Surrogate-model predictions for known or invented materials (not first-principles results)

With ML-r2SCAN, we obtain for FeB4 on Cd2SeTe(001) an interface energy of 1.88 J m⁻². Calculations on rhombohedral PtSnF6 (R-3) with ML-r2SCAN yield a hole mass of 9.9 m_0. With an ML model of a dielectric-dependent hybrid with spin–orbit coupling, we obtain for β-Al0.25In0.25Ga1.5O3/β-Al0.75Ga1.25O3 on β-Al0.75In0.25GaO3(010) (remark: this method failed a lab check) a hole barrier from the first layer into the second layer of -0.01 eV. Calculations on a-Si₀.₈Sc₀.₁₃Ti₀.₀₇O₁.₉₃₅ with ML-r2SCAN (remark: a learned potential made the glass) yield an estimated band gap including tail states of 3.70 eV. Calculations on orthorhombic Rh3PtGa2 (Pmc21) with ML-r2SCAN yield a plasma energy ħω_p of 2.88 eV. With ML-r²SCAN with HSE06's shift, we obtain for a-Si20.3B11.9Li6.1O61.6 (remark: a learned potential made the glass; this method failed a lab check) an estimated Tauc gap of 7.57 eV. Calculations on the β-Ga0.75Al1.25O3/β-In0.5Al0.5GaO3 interface, coherently strained to (010)-oriented β-Ga2O3 with an ML model of a dielectric-dependent hybrid with spin–orbit coupling (remark: this method failed a lab check) yield a hole barrier from the first layer into the second layer of -0.27 eV. Calculations on KNa2P3H9N3O9 (R-3) with ML-r²SCAN+rVV10 yield a hole mass of 17.9 m_0. With ML-r²SCAN and r²SCAN+rVV10, we obtain for triclinic Mg(H2PaO4)2·H2O (P-1) an optical dielectric constant of 3.31. Calculations on tetragonal Zr9Ti4Sn2O3(210) (P42/nnm) with ML-r2SCAN yield a specific surface energy of 1.75 J m⁻². With ML-r2SCAN, we obtain for cubic Sc4Pt7Ga6(111) (Im-3m) a specific surface energy of 1.57 J m⁻². Calculations on Sn3Ta on amorphous Al2O3 with ML-r2SCAN (remark: a learned potential made the glass) yield an unrelaxed W_sep of 0.42 J m⁻². With ML-r2SCAN, we obtain for the (010) surface of LiSnF6 (P-1) an ionization energy of 10.09 eV. With ML-r2SCAN, we obtain for tetragonal GaPd6Sn (P4/mmm) a modulus of rigidity of 46.9 GPa. With ML-HSE06 with spin–orbit coupling, we obtain for the In0.25Ga0.75As0.8125P0.1875/ZnTe0.125S0.875 interface, coherently strained to (110)-oriented GaAs (remark: this method failed a lab check) an electron barrier from the first layer into the second layer of 0.12 eV. With ML-r²SCAN+rVV10, we obtain for single-layer WSSe (S side down) supported on TiS2 an unrelaxed work of adhesion of 0.29 J m⁻². Calculations on cubic GaN(110) on top of rhombohedral HgIn(01-12) with ML-r²SCAN+rVV10 (remark: this method failed a lab check) yield a work of separation W_sep of 1.27 J m⁻². With ML-r2SCAN, we obtain for Hf5Si3 on Si(001), with segregated Te an interface energy of 1.03 J m⁻². Calculations on single-layer PdS2 supported on CoSi2(111) with ML-r²SCAN+rVV10 yield an unrelaxed work of adhesion of 1.14 J m⁻². With ML-r²SCAN+rVV10, we obtain for a-SiBN:H (53 at.% Si, 13 at.% B, 24 at.% N and 10 at.% H, density 2.879 g/cm³) (remark: a learned potential made the glass) an energy of formation ΔE_f of -0.18 eV atom⁻¹. With ML-r2SCAN, we obtain for rhombohedral CaMnPt2 (R-3m) an enthalpy of formation of -0.83 eV atom⁻¹. Calculations on CsVWO6 (Ima2) with ML-HSE06 yield an estimated VBM–CBM gap of 3.70 eV. With ML-HSE06, we obtain for rhombohedral Rb3PO3S(11-20) (R3c) (from the bulk band edges) an ionization energy of 4.21 eV. With an ML model of a dielectric-dependent hybrid with spin–orbit coupling, we obtain for SrHf0.5Ge0.5O3/LaAlO3 on Y0.5Bi0.5ScO3(001) (remark: this method failed a lab check) a hole barrier from the first layer into the second layer of -0.51 eV. Calculations on the a-SiO2/a-HfO2 interface with Ge–Nb oxide interlayer (cation ratio 50:50) with ML-r2SCAN (remark: a learned potential made the glass; this method failed a lab check; the HfO2 is largely crystalline) yield a V_th shift of -0.155 V. Calculations on monoclinic Mg2LaTaO6(100) (P21/c) with an ML model of the study of adsorption in HSE06 (starting from r²SCAN's structures) yield a DFT-HSE06 adsorption energy of atomic hydrogen of 0.97 eV. With ML-HSE06, we obtain for monoclinic Sr2AuRhO6 (C2/m) an optical dielectric constant of 6.20. With ML-r²SCAN+rVV10, we obtain for a-In21.6Ti10.6B5.7O62.1 (remark: a learned potential made the glass) a Young modulus of 105 GPa. With ML-r²SCAN+rVV10, we obtain for amorphous Ti40Mo24Nb18Zr18 oxide (remark: a learned potential made the glass) an energy of formation ΔE_f of -3.00 eV atom⁻¹. Calculations on the Hf0.3Si0.7O2–InGaAs2 interface with ML-r²SCAN with hybrid band edges (remark: a learned potential made the glass; this method failed a lab check) yield an electron barrier from the semiconductor into the insulator of 4.18 eV. Calculations on Ta2Co on CdS(0001) with ML-r2SCAN yield an interface energy of 0.17 J m⁻². With ML-r²SCAN+rVV10 with HSE06 band edges, we obtain for hexagonal Nb2GaC(0001) on a sillenite-type Bi12SiO20(110) substrate (remark: this method failed a lab check) an n-type Schottky barrier of 1.40 eV.